ML estimates for known or invented materials.

[ML-r2SCAN + SOC] Sr6Zn3Br2Cl4O6 (P-1): valence spin splitting coefficient α = 0.000 eV Å
[ML-r2SCAN+U] Mn3V2O8 (Cmce): magnetisation = 0.20 T
[ML-r2SCAN meta-GGA] BaMgAl3Zn5 (P-4m2): universal anisotropy index = 0.8
[ML-r2SCAN meta-GGA] SrHfU₂N₄ (No. 160): elastic constant (C11) = 309 GPa
[ML-r2SCAN meta-GGA] La₂PdGa₄Al₃ (No. 115): reflectance (450 nm) = 58 %
[ML-r2SCAN+U+rVV10] Cs₂KLiMnCl₁₀ (No. 1): electron density of states mass = 5 m_e
[ML-r2SCAN meta-GGA] YSc₃Mn₂Si (No. 156): states at Fermi level = 0.6 per eV per atom
[ML-PBEsol+U] Cs₃VO₃ (No. 2): reflectance below the gap = 0.10
[ML-r2SCAN+U] SrNbMnFeO6 (R3): mean phonon frequency = 324 cm-1
[ML-r2SCAN meta-GGA] Hf₂Ti₃Sn₃Pt₄O₂₄ (No. 57): estimated least direct gap slope with log volume = -3.1 eV
[ML-r2SCAN+rVV10 shifted to the HSE06 gap] Rb3KCl4 (I4/mmm): refractive index at 589 nm (along c) = 1.6
[ML-r2SCAN+U] FeYSnO5 (Pbcm): largest atomic moment = 4 μB
[ML-r2SCAN+rVV10] amorphous B₀.₆₈Al₀.₃₂O₁.₁₁N₀.₂₆ (remark: a learned potential made the glass): mean coordination of the cations = 3.5
[ML-r2SCAN meta-GGA] InFe₄Pb₆ (No. 121): Poisson ratio = 0.34
[ML-r2SCAN meta-GGA] Co₅NiRh₃S₆O₃₂ (No. 127): volume = 11 Å³ per atom
[ML-r2SCAN meta-GGA] Ti₆TaRh₅ (No. 71): reflectance (650 nm) = 65 %